Formula; Theory; Remark; Electron injection barrier [eV]
Y5Si3 on β-Ga2O3(100); ML-r²SCAN with HSE06 band edges; this method failed a lab check; 0.06
Pt₃In/GaN(0001) stack; ML-r²SCAN with HSE06 band edges; this method failed a lab check; 1.45
YCu₅/InAlP₂(110) stack; ML-r²SCAN with HSE06 band edges; this method failed a lab check; 0.89
NiGa/GaN(101̄0) stack; ML-r²SCAN with HSE06 band edges; this method failed a lab check; 1.14
RhO₂/In₂AsP(001) stack; ML-r²SCAN with HSE06 band edges; this method failed a lab check; 0.15
V3Sn on 4H-SiC(000-1); ML-r²SCAN with HSE06 band edges; this method failed a lab check; 1.39
VNi2Ga on 6H-SiC(0001); ML-r²SCAN with HSE06 band edges; this method failed a lab check; 0.76
Fe₅Si₃/ZnO(0001) stack; ML-r²SCAN with HSE06 band edges; this method failed a lab check; -0.49
ZrRuSi/ZnO(0001) stack; ML-r²SCAN with HSE06 band edges; this method failed a lab check; -0.83
GdB2 on AlN(10-10); ML-r²SCAN with HSE06 band edges; "this method failed a lab check; 4f levels left out"; 2.57
YIn₃/6H-SiC(0001̄) stack; ML-r²SCAN with HSE06 band edges; this method failed a lab check; 2.09
ScCu₂Ga/O-terminated diamond(001) stack; ML-r²SCAN with HSE06 band edges; this method failed a lab check; 3.56
Sc3CoC4 on BAs(110); ML-r²SCAN with HSE06 band edges; this method failed a lab check; 1.41
Ti5Si3 on GaN(000-1); ML-r²SCAN with HSE06 band edges; this method failed a lab check; 0.80
Zr₃In/SiGe(110) stack; ML-r²SCAN with HSE06 band edges; this method failed a lab check; 0.52
Eu on 6H-SiC(000-1); ML-r²SCAN with HSE06 band edges; this method failed a lab check; 2.15
W2B on c-BN(001); ML-r²SCAN with HSE06 band edges; this method failed a lab check; 2.96
Ta₃Sn/AlSb(001) stack; ML-r²SCAN with HSE06 band edges; this method failed a lab check; 1.02
ZrPd₃/ZnO(0001̄) stack; ML-r²SCAN with HSE06 band edges; this method failed a lab check; 0.43
Al/diamond(110) stack; ML-r²SCAN with HSE06 band edges; this method failed a lab check; 4.43
Ni5Ga3 on H-terminated diamond(111); ML-r²SCAN with HSE06 band edges; this method failed a lab check; 4.80
YB₂/O-terminated diamond(001) stack; ML-r²SCAN with HSE06 band edges; this method failed a lab check; 3.65
YCu₂/AlGaAs₂(001) stack; ML-r²SCAN with HSE06 band edges; this method failed a lab check; 0.56
Ir/GaN(0001̄) stack; ML-r²SCAN with HSE06 band edges; this method failed a lab check; 1.11
LaPd₃/SiGe(001) stack; ML-r²SCAN with HSE06 band edges; this method failed a lab check; 0.63
NbS/Si(001) stack; ML-r²SCAN with HSE06 band edges; this method failed a lab check; 0.25
TaB on Si(111), with segregated S; ML-r²SCAN with HSE06 band edges; this method failed a lab check; 0.47
TaAl₃/AlGaAs₂(001) stack; ML-r²SCAN with HSE06 band edges; this method failed a lab check; 0.68
Fe₃Ga/InP(001) stack; ML-r²SCAN with HSE06 band edges; this method failed a lab check; 0.33
NbPd₃/Si(111) stack; ML-r²SCAN with HSE06 band edges; this method failed a lab check; 0.60
WB₂/AlP(110) stack; ML-r²SCAN with HSE06 band edges; this method failed a lab check; 0.55
Ti₃Ir/4H-SiC(0001) stack; ML-r²SCAN with HSE06 band edges; this method failed a lab check; 0.85